Formula; Space group; Functional; Remark; Result
monoclinic TaBiF8; #11; ML-r²SCAN+rVV10 shifted to the HSE06 gap; -; direct optical absorption onset E_onset at 1 μm⁻¹ 6.55 eV
tetragonal Ag3Fe6Zn3MnMg2; #129; ML-r2SCAN; -; interband ε_2 at 1.25 eV 25.7
rhombohedral Al2GaPd4Mg; #166; ML-r2SCAN; -; DOS at E_F with SOC 0.307 per eV per atom
silicon (111) covered by Pd5B2, with C segregated at the interface; -; ML-r²SCAN with HSE06 band edges; this method failed a lab check; Schottky barrier Φ_p 0.43 eV